Estimates, from a fitted model

Columns: ML-estimated bulk modulus [GPa]; ML-estimated formation energy [eV/atom]
CeP$_{2}$Ru$_{2}$ 120 -1.08
Fe$_{0.77}$Ni$_{0.23}$ 130 -0.01
BaGePdO5 90 -1.84
SrS$_{2}$O$_{7}$ 29 -2.05
Ti3Si0.7Ge0.3C2 [P63/mmc] 180 -0.90
ScSi$_{2}$Pt 150 -0.92
Ir0.8Pt0.2 330 0.05
FeSb$_{2}$S$_{2.4}$Se$_{1.6}$ 34 -0.35
tetragonal Ca(GaCl$_{4}$)$_{2}$ [P4$_{2}$/m] 15 -1.77
BePdCoN 200 -0.39
SmLuO$_{3}$ 160 -3.85
orthorhombic B$_{2}$Sb [Pnnm] 100 0.14
FeH4C3O8 32 -1.22
Se$_{0.99}$S$_{0.01}$ 14 0.04
Sm$_{3}$SeBr$_{3}$O$_{6}$ 66 -2.63
hexagonal TiNbAlB [P6$_{3}$/mmc] 160 -0.65